Estimates from a network trained on simulations for possibly hypothetical materials (not first-principles results).

1. amorphous silicon zirconium aluminum oxide (Si0.6Zr0.24Al0.16O1.92): ML-r2SCAN with HSE06's shift (remark: a learned potential made the glass; this method failed a lab check) estimated Tauc band gap 5.81 eV
2. La2O2Se in P-3m1, No. 164: ML-DFT-r2SCAN effective hole mass 1.21 m0